ML-r2SCAN+rVV10 predicts that amorphous Si-Ga-In-O (cation ratio Si:Ga:In = 49:27:24) (remark: a learned potential made the glass) has a formation energy per atom (E_form) of -2.42 eV per atom.

ML-r2SCAN predicts that the (001) surface of LaNi2SnAs [P4/nmm] has a surface energy per unit area of 1.32 J/m^2.

ML-r2SCAN+rVV10 predicts that amorphous SiN0.124 (density 2.395 g/cm³) (remark: a learned potential made the glass) has a formation energy per atom (E_form) of 0.08 eV per atom.

ML-r2SCAN+rVV10 with HSE06 band edges gives the ML α-In2Se3 (octahedral In down)/W(110) interface (remark: this method failed a lab check) an electron Schottky barrier of 0.22 eV.

ML-r2SCAN with hybrid band edges predicts that a-In0.5Ta0.5O1.71N0.19 on GaN (remark: a learned potential made the glass; this method failed a lab check) has a CBO (In0.5Ta0.5O1.71N0.19 relative to GaN) of 0.22 eV.

ML-r2SCAN+rVV10 gives amorphous Al64W36 oxide (remark: a learned potential made the glass) a formation energy per atom (E_form) of -2.74 eV per atom.

an ML model of the study of a defect (r2SCAN, against HSE06's band edges) gives a K(Ba) center in B6 Ba8 Ca1 N12 [Pm-3m] (remark: further charges may be stable) a ΔEf of the defect at midgap under optimal growth conditions for its formation of 0.61 eV.

ML-HSE06 predicts that F7 In2 Tl1 (1 1 0) [Imm2] (from the bulk band edges) has a valence band maximum below the vacuum level of 8.91 eV.

ML-r2SCAN predicts that a neutral V(Mo) center in Ba3 Mo2 Nd1 O9 [P63/mmc] (under molybdenum-rich conditions) has an E_form of 3.28 eV.

ML-r2SCAN+rVV10 with HSE06 band edges predicts that the ML ZrSe2/VSe2 interface (remark: this method failed a lab check) has an electron Schottky barrier of 0.36 eV.

ML-r2SCAN predicts that SrMn12 [Ima2] has an estimated bandgap of 0.00 eV.

ML-r2SCAN predicts that Al8 Mg5 Sc5 [P4122] has a compression modulus of 69 GPa.

ML-r2SCAN+rVV10 gives As2 Bi1 Mg3 P1 [Pmmm] a ħω_p of 3.02 eV.

ML-r2SCAN+rVV10 gives Ca2GeSe4 [Cmmm] a hole eff. mass of 0.80 m0.

ML-r2SCAN with HSE06 band edges predicts that a La(Sr) center in cubic perovskite SrSiO3 (remark: further charges may be stable) has a donor level (0/+) above Ev of 4.79 eV.

ML-r2SCAN and HSE06 predicts that Cs1 Hf4 N1 O7 [P42/m] has a static dielectric constant of 15.6.

ML-r2SCAN predicts that the (114) surface of Tc5As2Si [I4/mmm] has a work function Φ of 4.61 eV.

ML-PBEsol gives the (10-12) surface of Ti3Si2C2 [P-3m1] a surface energy per unit area of 1.86 J/m^2.

ML-r2SCAN+rVV10 gives monolayer phosphorene on Pd(110) a work per unit area to rigidly separate the interface of 3.29 J/m^2.

ML-r2SCAN with HSE06 band edges predicts that InAlP2(001) contacted by Fe3Si (remark: this method failed a lab check) has an electron Schottky barrier of 1.03 eV.

ML-r2SCAN with HSE06 band edges gives interstitial Si in Na2LiSi3 [C2/c] (in the growth that favours it most) (remark: further charges may be stable) a ΔHf (EF = E_VBM + Eg/2) of 1.83 eV.

ML-r2SCAN gives Al1 Ni1 Ta1 [F-43m] a shear modulus G of 106 GPa.

ML-r2SCAN predicts that Ir3 Si1 (1 1 0) [I4/mcm] has a surface energy per unit area of 2.79 J/m^2.

ML-r2SCAN predicts that Ba3 O7 Ti2 [P-3m1] has a static dielectric constant of 61.6.